Machine-learning estimates, not calculations

| formula | space group | case | theory | remark | result |
|---|---|---|---|---|---|
| HfZrO4 | Pc | Li interstitial directly beside a single As atom replacing O, an ordered alloy | surrogate HSE06 | shallow levels aren't counted | +4/+2 transition level relative to the CBM (downward) 3.55 eV |
| 4H-SiC | P63mc | first-neighbour pair formed by the Pt_Si substitutional defect and substitutional P on the Si site | estimated HSE06 | shallow levels aren't counted | +1/0 thermodynamic level below the CBM 2.13 eV |
| beta-Si3N4 | P63/m | Ga_Si-Hf_Si complex | estimated HSE06 | shallow levels aren't counted | energy of the 0/-1 transition below the conduction band bottom 5.14 eV |
| monoclinic ZrO2 | P21/c | nitrogen atom occupying an oxygen site next to a Cl_i interstitial | ML-HSE06 | shallow levels aren't counted | ε(-1/-2) measured down from the conduction band edge 1.33 eV |
| wurtzite BeO | P63mc | interstitial Cu and one N atom in place of a host O atom side by side | ML-estimated HSE06 | shallow levels aren't counted | CBM-referenced depth of ε(+1/0) 5.52 eV |
| HfO2 | Pca21 | O at an interstitial site in the first coordination shell of interstitial Co | surrogate HSE06 | shallow levels aren't counted | E_C − ε(-3/-5) 0.04 eV |
| rhombohedral LaAlO3 | R-3c | one Na atom in place of a host La atom paired with the Si_La substitutional defect at nearest-neighbour distance | ML-estimated HSE06 | shallow levels aren't counted | depth of the 0/-1 level below the CBM 4.7 eV |
| SiGe, ordered as zinc blende (the real alloy is random) | - | Ag at a Si site paired with B on the Si site | surrogate HSE06 | shallow levels aren't counted | depth of the 0/-1 level below the CBM 0.87 eV |
| ZB GaAs | - | single Fe interstitial immediately neighbouring Sn on the Ga sublattice | ML-HSE06 | shallow levels aren't counted | energy of the +2/+1 transition below the conduction band bottom 0.97 eV |
| α-quartz SiO2 | - | complex of the Sb_Si substitutional defect and C at an interstitial site at nearest-neighbour separation | ML-HSE06 | shallow levels aren't counted | depth of the -1/-3 level below the CBM 0.72 eV |
| wurtzite ZnO | - | Ge on Zn's site next to a vacancy of Zn | ML-predicted HSE06 | shallow levels aren't counted | +1/0 thermodynamic level below the CBM 2.09 eV |
| diamond cubic Si | Fd-3m | O_Si substitutional defect next to Ti occupying one Si site | estimated HSE06 | shallow levels aren't counted | E_C − ε(+1/0) 0.75 eV |
| CaF2 | Fm-3m | V_F-Cr_i complex | ML-HSE06 | shallow levels aren't counted | energy of the +1/0 transition below the conduction band bottom 1.91 eV |
| cubic BN | - | Ti occupying one B site immediately neighbouring Be on the B sublattice | ML-predicted HSE06 | shallow levels aren't counted | 0/-1 thermodynamic level below the CBM 1.21 eV |
| C | Fd-3m | B occupying one C site next to a single C vacancy | estimated HSE06 | shallow levels aren't counted | CBM-referenced depth of ε(+1/0) 4.36 eV |
| cubic Y2O3 | - | interstitial Be atom immediately neighbouring the O vacancy | ML-predicted HSE06 | shallow levels aren't counted | E_C − ε(-1/-2) 0.1 eV |
| hexagonal La2O3 | P-3m1 | Br_O-I_O pair | surrogate HSE06 | shallow levels aren't counted | +4/+2 transition level relative to the CBM (downward) 4.46 eV |
| molybdenite (MoS2) | P63/mmc | Mg at a Mo site next to interstitial Fe | ML-estimated HSE06 | shallow levels aren't counted | 0/-1 level below the conduction band minimum 1.12 eV |
| tungstenite (WS2) | P63/mmc | Ge_W-Mg_W pair | ML-predicted HSE06 | shallow levels aren't counted | ε(-1/-2) measured down from the conduction band edge 0.99 eV |
| zinc-blende InP | - | F atom at an interstitial site next to interstitial N | ML-HSE06 | shallow levels aren't counted | transition level below conduction band (+2/0) 1.31 eV |
| wurtzite AlN | - | complex of gallium at an aluminum site and a cobalt atom at an interstitial site | ML-HSE06 | shallow levels aren't counted | E_C − ε(+2/+1) 3.97 eV |
| monoclinic Ga2O3 | - | Ti in place of one Ga atom paired with W substituting for Ga | ML-predicted HSE06 | shallow levels aren't counted | +1/0 transition level relative to the CBM (downward) 0.64 eV |
| zinc-blende ZnS | - | Ge_Zn-W_Zn pair | ML-HSE06 | shallow levels aren't counted | charge transition level (+2/+1) below the conduction band minimum 1.84 eV |
| InGaZnO4 | P2/m | 1NN complex of Sn occupying one In site with K substituting for In, an ordered alloy | ML-estimated HSE06 | shallow levels aren't counted | +1/0 level below the conduction band minimum 2.41 eV |
| quartz-type GeO2 | - | Cu_Ge substitutional defect directly beside the Fe_i defect | ML-estimated HSE06 | shallow levels aren't counted | transition level below conduction band (0/-1) 2.26 eV |
| 2H-WSe2 | P63/mmc | complex of Sr at a site normally held by W and Re substituting for W at nearest-neighbour separation | estimated HSE06 | shallow levels aren't counted | -1/-2 transition level relative to the CBM (downward) 0.4 eV |
| In0.5Ga0.5As, with In and Ga in alternate (001) planes (the real alloy is mostly random) | - | Mo_Ga-Mn_i pair | surrogate HSE06 | shallow levels aren't counted | +2/+1 level below the conduction band minimum 0.45 eV |
| bixbyite In2O3 | Ia-3 | first-neighbour pair formed by Na at an interstitial site and interstitial Cr | ML-HSE06 | shallow levels aren't counted | ε(+3/+2) measured down from the conduction band edge 0.78 eV |
| rutile SnO2 | - | complex of Cd substituting for Sn and a Mg_Sn substitution | estimated HSE06 | shallow levels aren't counted | transition level below conduction band (-2/-3) 0.76 eV |